Learned estimates of DFT results for known or invented materials (not simulated directly):

ML-r²SCAN predicts that La2RuH6 [Fm-3m] (remark: without LO-TO splitting) has an ω_max(Γ) of 1590 cm⁻¹.
ML-r²SCAN gives FeGaMoO6 [P21/c] (remark: without LO-TO splitting) an ω_max(Γ) of 863 cm⁻¹.